# Surrogate-model predictions for real and hypothetical materials

Calculations on P-3m1 Cs2PtC2(11-20) on Pbcm PbO(100) with ML-r2SCAN+rVV10 with HSE06 band edges yield a band offset CBM(Cs$_2$PtC$_2$) − CBM(PbO) of 0.83 eV.
With ML-r2SCAN+rVV10 with HSE06 band edges, we obtain for Pr$_2$O$_2$Te(103) on a RbO(001) substrate (remark: 4f levels left out) a band offset CBM(Pr$_2$O$_2$Te) − CBM(RbO) of -2.54 eV.
With ML-r2SCAN+rVV10 with HSE06 band edges, we obtain for I-42d CuInSe2(110) on F-43m CdSe(110), fit 2 a band offset CBM(CuInSe$_2$) − CBM(CdSe) of 0.08 eV.
Calculations on InGaP$_2$(112) [zincblende (110)] on a CaCl$_2$(110) substrate, coincidence cell 2 with ML-r2SCAN+rVV10 with HSE06 band edges yield a band offset CBM(InGaP$_2$) − CBM(CaCl$_2$) of -2.06 eV.
With ML-r2SCAN+rVV10 with HSE06 band edges, we obtain for cubic CdSe(111)A on a ZnSe(111)A substrate a band offset CBM(CdSe) − CBM(ZnSe) of -1.01 eV.
With ML-r2SCAN+rVV10 with HSE06 band edges, we obtain for C2/m As2Te3(201) on F-43m BAs(110) a band offset CBM(As$_2$Te$_3$) − CBM(BAs) of -1.13 eV.
With ML-r2SCAN+rVV10 with HSE06 band edges, we obtain for BaO(100) on a FeP$_2$(101) substrate a band offset CBM(BaO) − CBM(FeP$_2$) of 0.73 eV.
With ML-r2SCAN+rVV10 with HSE06 band edges, we obtain for Fm-3m ZrO2(110) on R-3m YOF(01-12), fit 2 a band offset CBM(ZrO$_2$) − CBM(YOF) of -0.85 eV.
With ML-r2SCAN+rVV10 with HSE06 band edges, we obtain for Fd-3m ZnGa2O4(100) on F-43m GaAs(100) a band offset CBM(ZnGa$_2$O$_4$) − CBM(GaAs) of -0.09 eV.
Calculations on GaAs(110) on a ZnAs$_2$(010) substrate with ML-r2SCAN+rVV10 with HSE06 band edges yield a band offset CBM(GaAs) − CBM(ZnAs$_2$) of 0.30 eV.
Calculations on GdAlO$_3$(110) on a HfGeTe$_4$(010) substrate with ML-r2SCAN+rVV10 with HSE06 band edges (remark: 4f levels left out) yield a band offset CBM(GdAlO$_3$) − CBM(HfGeTe$_4$) of 3.24 eV.
Calculations on SrNb$_2$O$_6$(101) on a SnS(100) substrate with ML-r2SCAN+rVV10 with HSE06 band edges yield a band offset CBM(SrNb$_2$O$_6$) − CBM(SnS) of -0.03 eV.
Calculations on Mg$_2$GeO$_4$(110) on a Si(110) substrate, coincidence cell 2 with ML-r2SCAN+rVV10 with HSE06 band edges yield a band offset CBM(Mg$_2$GeO$_4$) − CBM(Si) of 0.76 eV.
With ML-r2SCAN+rVV10 with HSE06 band edges, we obtain for Gd$_2$Sn$_2$O$_7$(110) on a Bi$_2$S$_3$(100) substrate (remark: 4f levels left out) a band offset CBM(Gd$_2$Sn$_2$O$_7$) − CBM(Bi$_2$S$_3$) of 1.51 eV.
With ML-r2SCAN+rVV10 with HSE06 band edges, we obtain for I-42d CuAlS2(101) on I4/mmm K2MgH4(001) a band offset CBM(CuAlS$_2$) − CBM(K$_2$MgH$_4$) of -1.96 eV.
Calculations on BaMoO$_4$(001) on an AgBS$_2$(101) (I$\bar{4}$2d) substrate with ML-r2SCAN+rVV10 with HSE06 band edges yield a band offset CBM(BaMoO$_4$) − CBM(AgBS$_2$) of -0.29 eV.